Values estimated by a neural network for possibly hypothetical materials (not simulated directly)

Crystal; Method; Remark; Result
In0.3125Ga0.6875As0.0625Sb0.9375/In0.125Ga0.875As0.0625Sb0.9375 on GaSb(001); ML-HSE06 + spin-orbit coupling; this method failed a lab check; E_c(In0.125Ga0.875As0.0625Sb0.9375) - E_c(In0.3125Ga0.6875As0.0625Sb0.9375) 0.03 eV
In0.8125Ga0.1875As/In0.1875Al0.8125As0.25Sb0.75 on InAs(001); ML-HSE06 + spin-orbit coupling; this method failed a lab check; E_c(In0.1875Al0.8125As0.25Sb0.75) - E_c(In0.8125Ga0.1875As) 1.34 eV
In0.1875Ga0.8125As0.625P0.375/In0.125Al0.875P interface, strained to GaAs (001); ML-HSE06 + spin-orbit coupling; this method failed a lab check; E_c(In0.125Al0.875P) - E_c(In0.1875Ga0.8125As0.625P0.375) -0.21 eV
Si0.5Ge0.5/Si0.71875Ge0.28125 interface, strained to Si0.75Ge0.25 (001); ML-HSE06 + spin-orbit coupling; this method failed a lab check; E_c(Si0.71875Ge0.28125) - E_c(Si0.5Ge0.5) -0.11 eV